{"formula": "O6H8I4N4Pb", "sg": "C2/c", "xc": "ML-r2SCAN+rVV10", "m_e* [m_e]": 0.56}
{"formula": "AcLaAlGaO6", "sg": "No. 225", "xc": "ML-r2SCAN meta-GGA", "m_e* [m_e]": 0.68}
{"formula": "Ta7Tl4Ga7AtCl45", "sg": "No. 148", "xc": "ML-r2SCAN+rVV10", "m_e* [m_e]": 11.4}
{"formula": "Mg6Ta2NbIn3N12", "sg": "I-42m", "xc": "ML-r2SCAN+rVV10", "m_e* [m_e]": 0.50}
{"formula": "Rb3Li2CuAs2", "sg": "C2/c", "xc": "ML-r2SCAN+rVV10", "m_e* [m_e]": 0.273}
{"formula": "SrCa4HgRuO8", "sg": "I4/m", "xc": "ML-r2SCAN meta-GGA", "m_e* [m_e]": 3.9}
{"formula": "Ba2ScAlSe5", "sg": "No. 36", "xc": "ML-r2SCAN+rVV10", "m_e* [m_e]": 0.61}
{"formula": "RbTlIrF6", "sg": "No. 149", "xc": "ML-r2SCAN meta-GGA", "m_e* [m_e]": 31}
{"formula": "CaSnSiS4", "sg": "No. 11", "xc": "ML-r2SCAN+rVV10", "m_e* [m_e]": 0.67}
{"formula": "BaThS3", "sg": "No. 63", "xc": "ML-r2SCAN meta-GGA", "m_e* [m_e]": 0.66}
{"formula": "CuNbO4", "sg": "No. 14", "xc": "ML-r2SCAN+U", "m_e* [m_e]": 1.46}
{"formula": "InAlF4", "sg": "Cc", "xc": "ML-r2SCAN meta-GGA", "m_e* [m_e]": 0.77}
{"formula": "C32H28CaO14PbGe4", "sg": "No. 12", "xc": "ML-r2SCAN+rVV10", "m_e* [m_e]": 4.5}
{"formula": "KRbNaFeF6", "sg": "No. 9", "xc": "ML-r2SCAN+U", "m_e* [m_e]": 48}
{"formula": "Se7H12O4", "sg": "No. 155", "xc": "ML-r2SCAN+rVV10", "m_e* [m_e]": 1.44}
{"formula": "Pr6AgBr10", "sg": "No. 2", "xc": "ML-r2SCAN+rVV10", "m_e* [m_e]": 1.57}
{"formula": "MgMo2O2(AsO4)2", "sg": "No. 1", "xc": "ML-r2SCAN+U", "m_e* [m_e]": 1.96}
{"formula": "KUS3", "sg": "Pnma", "xc": "ML-r2SCAN meta-GGA", "m_e* [m_e]": 7.1}
{"formula": "C12H18SrN8O10", "sg": "C2", "xc": "ML-r2SCAN+rVV10", "m_e* [m_e]": 10.6}
{"formula": "Hg2SnF8", "sg": "C2/m", "xc": "ML-r2SCAN meta-GGA", "m_e* [m_e]": 0.43}
{"formula": "Ag2TaPt3Sb3", "sg": "No. 9", "xc": "ML-r2SCAN meta-GGA", "m_e* [m_e]": 0.41}
{"formula": "La3AgSnS7", "sg": "No. 173", "xc": "ML-HSE06 with spin-orbit coupling where it matters, over all directions", "m_e* [m_e]": 1.22}
{"formula": "CaAgOI", "sg": "No. 166", "xc": "ML-r2SCAN+rVV10", "m_e* [m_e]": 0.35}
{"formula": "BaNb2F12", "sg": "No. 5", "xc": "ML-r2SCAN+rVV10", "m_e* [m_e]": 24.7}
{"formula": "TiH20C26Cl4O3", "sg": "Imm2", "xc": "ML-r2SCAN+rVV10", "m_e* [m_e]": 13.6}
{"formula": "Na2BaCuV2O8", "sg": "No. 15", "xc": "ML-r2SCAN+U", "m_e* [m_e]": 18.5}
{"formula": "K3Mg2Cl2F5", "sg": "I4/mmm", "xc": "ML-r2SCAN meta-GGA", "m_e* [m_e]": 0.51}
{"formula": "GaSi3N5", "sg": "No. 33", "xc": "ML-HSE06 with spin-orbit coupling where it matters, over all directions", "m_e* [m_e]": 0.47}
{"formula": "Cs2RuTe3S12", "sg": "No. 166", "xc": "ML-r2SCAN meta-GGA", "m_e* [m_e]": 2.02}
{"formula": "AlIn3Pb3O12", "sg": "No. 12", "xc": "ML-HSE06 with spin-orbit coupling where it matters, over all directions", "m_e* [m_e]": 0.229}
{"formula": "Mg2SiSe4", "sg": "No. 164", "xc": "ML-r2SCAN meta-GGA", "m_e* [m_e]": 0.36}
{"formula": "CaGa2P2", "sg": "No. 10", "xc": "ML-r2SCAN+rVV10", "m_e* [m_e]": 0.35}